Approximate values from a learned model for known or invented materials

With ML-r²SCAN+rVV10, we obtain for a-Si26In25Ag49 (remark: a learned potential made the glass) a density of 7.30 g/cm^3.
Calculations on Ta2Be2C3 [C2/m] with ML-r²SCAN (remark: without LO-TO splitting) yield a highest Γ-point phonon frequency of 897 cm^-1.
With ML-r²SCAN, we obtain for a single Y ↔ Sr site swap in Sr8Y [I4/mmm] (charge: 0) an energy required to interchange two atoms on nearby lattice sites of 0.02 eV.
Calculations on Pb(111) on TiO2-ended SrTiO3(001) (cubic perovskite structure) with ML-r²SCAN+rVV10 (remark: this method failed a lab check) yield an ideal work of separation (W_sep) of 0.56 J m-2.
Calculations on the (01-12) surface of Co2Ir2Cu6Zn9 [R-3m] with ML-r²SCAN yield a workfunction of 4.56 eV.
With ML-r²SCAN+rVV10, we obtain for cubic NbO(110) with a fcc Pd(111) overlayer (remark: this method failed a lab check) a separation work of 3.30 J m-2.
With ML-r²SCAN, we obtain for the (101) surface of Gd3YFe4O12 [Pm] (from the bulk band edges) a valence band maximum below the vacuum level of 5.85 eV.
Calculations on BaCaB8Se14 [P2_1/m] with ML-HSE yield an optical permittivity ε_opt of 5.70.
Calculations on the (010) surface of MgInGaSnN4 [Pc] (from the bulk band edges) with ML-HSE yield a valence band maximum below the vacuum level of 5.85 eV.
With ML-r²SCAN+rVV10, we obtain for amorphous Si62N38 at 2.443 g/cm³ (remark: a learned potential made the glass) a modulus of elasticity in tension of 156 GPa.
With ML-r²SCAN+rVV10, we obtain for non-crystalline 42.5ZnO-17.5In2O3-32.5SnO2-7.5Al2O3 (mol%) (remark: a learned potential made the glass) a density of 6.07 g/cm^3.
With ML-r²SCAN+rVV10, we obtain for monolayer HfS2 on an IrO2(110) electrode an unrelaxed work of adhesion of 0.35 J m-2.
Calculations on Hf3HgB4Bi [P3m1] with ML-GGA-PBEsol yield a shear modulus of 59 GPa.
Calculations on Ba and Hg on each other's sites in Ba7HgTe7 [P4/nmm] (charge: 0) with ML-r²SCAN yield an energy required to interchange two atoms on nearby lattice sites of 1.53 eV.
Calculations on a neutral S vacancy in Y2Ag2US6 [C2/m] (S-rich) with ML-r²SCAN yield a formation enthalpy of 3.15 eV.
Calculations on Ga7AlAs8 [F-43m] with ML-r²SCAN yield an optical permittivity ε_opt of 11.1.
Calculations on the (001) surface of MnGe [Pnma] with ML-r²SCAN+rVV10 yield a surface energy of 1.34 J m-2.
With ML-r²SCAN+rVV10, we obtain for amorphous Sc oxynitride with 46% N (remark: a learned potential made the glass) a formation energy per atom of -2.79 eV per atom.
Calculations on amorphous Hf82Si11Al7 oxynitride with 50% N with ML-r²SCAN+rVV10 (remark: a learned potential made the glass) yield a density of 9.05 g/cm^3.
With ML-HSE, we obtain for BaCa2Sb2Pd2O10 [R-3m] an estimated band gap of 2.23 eV.
Calculations on As2H4N8O2Pb2 [P21/c] with ML-r²SCAN+rVV10 yield a CBM effective mass of 1.20 m0.
Calculations on an a-Tm0.8Ti0.2O1.6/Ge7Sn stack with ML-r²SCAN with hybrid band edges (remark: a learned potential made the glass; this method failed a lab check; 4f levels left out) yield a conduction-band offset ΔEc (insulator minus the semiconductor) of 2.90 eV.
Calculations on BaAgAu4 [C2] with ML-r²SCAN yield a room-temperature resistivity of 26.7 micro-ohm cm.
Calculations on amorphous Zr63Nb37 oxide with ML-r²SCAN+rVV10 (remark: a learned potential made the glass) yield a modulus of elasticity in tension of 115 GPa.
Calculations on amorphous Ga13Si10Te77 with ML-HSE (remark: a learned potential made the glass) yield an estimated Eg (without band tails) of 1.37 eV.
With ML-r²SCAN+rVV10, we obtain for the (101) surface of Ca4Bi2Ni [I4/mmm] (from the bulk band edges) a valence band maximum below the vacuum level of 2.77 eV.
With ML-r²SCAN, we obtain for NPtCu3 [C2/m] a bare plasma frequency ωpl of 3.45 eV.
Calculations on a β-Ga1.5Al0.5O3/β-Al0.25In0.25Ga1.5O3 heterostructure (substrate: β-Al0.5In0.25Ga1.25O3(001)) with an ML model of a dielectric-dependent hybrid with spin–orbit coupling (remark: this method failed a lab check) yield a conduction band lineup (second layer measured from the first layer) of -0.34 eV.
Calculations on an amorphous SiO2/HfO2 gate stack with 50% Al–50% Mo oxide dipole layer with ML-r²SCAN (remark: a learned potential made the glass; this method failed a lab check; the HfO2 is largely crystalline) yield a Vt shift of 0.028 V.
Calculations on the (001) surface of RhPdBi [P4/nmm] with ML-GGA-PBEsol yield a surface energy of 0.87 J m-2.
With ML-r²SCAN, we obtain for the (010) surface of Sc5Ti2InGa2N7 [Cm] a surface energy of 1.34 J m-2.
With ML-HSE06 with spin–orbit coupling, we obtain for a Ga0.125In0.875As/In0.75Al0.25As0.4375P0.5625 heterostructure (substrate: InP(001)) (remark: this method failed a lab check) a conduction band lineup (second layer measured from the first layer) of 0.59 eV.